Learned estimates of DFT results for possibly hypothetical materials (not first-principles results)

ML-r2SCAN predicts that monoclinic Ba$_{6}$Hf$_{3}$O$_{20}$SiSn$_{3}$ [C2/c] has a static permittivity of 23.5.

ML-r2SCAN and HSE06 predicts that Bi2MgIrO6 [P21/c] has a static permittivity of 35.3.

ML-r2SCAN+rVV10 and PBEsol+U gives triclinic In$_{2}$S$_{5}$ [P1] a static permittivity of 17.2.

ML-r2SCAN gives rhombohedral AlF$_{6}$RbTl$_{2}$ [R$\bar{3}$m] a static permittivity of 16.7.

ML-r2SCAN and r2SCAN+rVV10 gives orthorhombic Au$_{2}$O$_{3}$Sn [Cmc2$_{1}$] a static permittivity of 8.5.

ML-r2SCAN gives CaLa2Ta2N6 [I4/mmm] a static permittivity of 73.

ML-PBEsol+U predicts that cubic Ba$_{2}$MnO$_{6}$Zr [Fm$\bar{3}$m] has a static permittivity of 35.8.

ML-r2SCAN gives monoclinic neodymium dititanate [C2/m] a static permittivity of 13.2.

ML-r2SCAN+rVV10 gives triclinic C$_{21}$H$_{12}$ClN$_{3}$O [P$\bar{1}$] a static permittivity of 4.33.

ML-r2SCAN+U and HSE06 gives SrMoF6 [P312] a static permittivity of 6.07.

ML-r2SCAN predicts that olivine GeInLiO$_{4}$ has a static permittivity of 10.2.

ML-r2SCAN and r2SCAN+rVV10 gives C2H4I8O2Zn [C2/c] a static permittivity of 7.3.